Estimated by a model fitted to DFT

formula	method	remark	work of separation [J/m²]
Mg(0001) in contact with Nb<sub>2</sub>C(01−12)	estimated r2SCAN+rVV10	this method has passed no lab check, and failed one on pairs that react	2.3
La(001) in contact with NaF(110)	estimated r2SCAN+rVV10	this method failed a lab check: a work of adhesion's change between two substrates	0.74
Cu<sub>3</sub>NbSe<sub>4</sub>(110) with a LaSn<sub>3</sub>(110) overlayer	estimated r2SCAN+rVV10	this method failed a lab check: work of separation	1.25
HgCdO<sub>2</sub>(100) with a hexagonal CdS(11-20) overlayer	estimated r2SCAN+rVV10	-	0.56
SnSe<sub>2</sub>(0001) with a TaP(101) overlayer	estimated r2SCAN+rVV10	this method failed a lab check: work of separation	1.86
Pt<sub>3</sub>Si(110) with a Ti<sub>2</sub>GaC(0001) overlayer	estimated r2SCAN+rVV10	-	5.3
DyNiSb(110) with a PrMg(110) overlayer	estimated r2SCAN+rVV10	this method failed a lab check: work of separation	1.97
Sr<sub>3</sub>SiO(010) with a RuO<sub>2</sub>(110) overlayer	estimated r2SCAN+rVV10	this method failed a lab check: work of separation	2.67
I4/m Nb21S8(110) on P3121 GeO2(10-10)	estimated r2SCAN+rVV10	this method failed a lab check: work of separation	3.78
P4/mmm Ba2Nb5O9(001) on R-3c InF3(11-20)	estimated r2SCAN+rVV10	this method failed a lab check: work of separation	1.58
Ce(001) in contact with MoSi-terminated Mo<sub>3</sub>Si(001)	estimated r2SCAN+rVV10	this method has passed no lab check, and failed one on pairs that react	3.12
BeTe(100) with a Cu<sub>2</sub>WS<sub>4</sub>(001) overlayer	estimated r2SCAN+rVV10	-	0.49
Pm-3m SrMg(100) on I4/m Hf5Te4(110)	estimated r2SCAN+rVV10	-	0.99
Pnnm InS(010) on P63mc BeO(10-10)	estimated r2SCAN+rVV10	-	0.9
PrHg(111) with a TmIn<sub>3</sub>(111) overlayer	estimated r2SCAN+rVV10	-	1.87
LaH<sub>2</sub>(111) with a BaNbO<sub>3</sub>(100) overlayer	estimated r2SCAN+rVV10	-	1.46
LaSF(001) with a ZnSb<sub>2</sub>O<sub>6</sub>(100) overlayer	estimated r2SCAN+rVV10	-	0.88
Nb<sub>2</sub>Se<sub>3</sub>(10-1) with an YGa<sub>2</sub>(0001) overlayer	estimated r2SCAN+rVV10	-	2.08
PbTe(110) with a Cu<sub>2</sub>CdSnTe<sub>4</sub>(001) overlayer	estimated r2SCAN+rVV10	-	0.51
InSb(100) with a P(010) overlayer	estimated r2SCAN+rVV10	-	0.37
TiN(001) on Sb2O3(100) (valentinite structure)	estimated r2SCAN+rVV10	this method failed a lab check: a work of adhesion's change between two substrates	0.43
GeSb<sub>2</sub>Te<sub>4</sub>(0001) with a NiGe(001) overlayer	estimated r2SCAN+rVV10	this method failed a lab check: work of separation	0.65
Bi<sub>2</sub>SiO<sub>5</sub>(110) with a Ru<sub>5</sub>Si<sub>3</sub>(010) overlayer	estimated r2SCAN+rVV10	this method failed a lab check: work of separation	2.29
AlGaN<sub>2</sub>(010) [wurtzite (10-10)] with a LaSb(100) overlayer	estimated r2SCAN+rVV10	this method failed a lab check: work of separation	1.23
Y(0001) in contact with Ta-terminated tungsten carbide-type TaN(10−12)	estimated r2SCAN+rVV10	this method has passed no lab check, and failed one on pairs that react	2.81
PbS(110) with an AgGaS<sub>2</sub>(101) overlayer	estimated r2SCAN+rVV10	-	0.76
SrCaSi(001) with a KSmS<sub>2</sub>(0001) overlayer	estimated r2SCAN+rVV10	-	0.61
body-centered cubic W(111) with a Gd<sub>2</sub>BiO<sub>2</sub>(001) overlayer	estimated r2SCAN+rVV10	-	3.3
MoN(10-11) with a NiB(110) overlayer	estimated r2SCAN+rVV10	-	3.78
CoSn(0001) with a V<sub>2</sub>GaC(0001) overlayer	estimated r2SCAN+rVV10	-	4.99
Al(001) in contact with α-silicon nitride-type Si<sub>3</sub>N<sub>4</sub>(10−10)	estimated r2SCAN+rVV10	this method failed its lab check	2.71
Cd(0001) in contact with Ta<sub>2</sub>Si(112)	estimated r2SCAN+rVV10	this method has passed no lab check, and failed one on pairs that react	2.06